Within ML-r2SCAN with hybrid band edges, monolayer MoTe2 covered by a-ScTaO4 (remark: a learned potential made the glass; this method failed a lab check) is found to have a conduction band offset Ec(ScTaO4) − Ec(MoTe2) of 1.19 eV.
Within ML-r2SCAN, hexagonal La6Bi2Ge (space group P-62m) is found to have a bulk modulus B of 46.3 GPa.
monoclinic SrP2 (space group C2/m) was studied in ML-r2SCAN+rVV10, where its predicted E_gap equals 0.10 eV.
triclinic Y3Tl2P5Se10S8 (space group P-1) was studied in ML-r2SCAN+rVV10, where its enthalpy of formation equals -0.83 eV per atom.
non-crystalline Sr0.44Si0.39Mg0.17O1.39 was studied in ML-r2SCAN+rVV10 (remark: a learned potential made the glass), where its material density equals 3.61 g/cm³.
IrN3Al4 (space group P4/mmm) was studied in ML-r2SCAN, where its ωp equals 3.96 eV.
non-crystalline Y0.94Ti0.06O1.53 was studied in ML-r2SCAN with HSE06's shift (remark: a learned potential made the glass; this method failed a lab check), where its predicted Tauc band gap equals 4.74 eV.
the β-(AlxIn1−x)2O3 (x = 0.75)/β-Ga2O3 heterojunction grown on β-Al0.75In0.5Ga0.75O3(001) was studied in an ML model of a dielectric-dependent hybrid with spin–orbit coupling (remark: this method failed a lab check), where its valence band offset Ev(β-Al1.5In0.5O3) − Ev(β-Ga2O3) equals -0.34 eV.
tetragonal Y2Zr5Nb5In12 (space group P4_2/mcm) was studied in ML-r2SCAN, where its bulk modulus B equals 102 GPa.
non-crystalline Zr0.39Ti0.36In0.21Ta0.04O1.915 was studied in ML-r2SCAN (remark: a learned potential made the glass), where its εs equals 23.5.
Within ML-r2SCAN, a (110)-oriented surface of cubic Dy2Si2O7 (space group Fd-3m) (remark: 4f levels left out) is found to have an ionization potential (IP) of 5.56 eV.
Within ML-r2SCAN, triclinic Ag3AuRu2(SO4)6 (space group P-1) is found to have a predicted E_gap of 0.30 eV.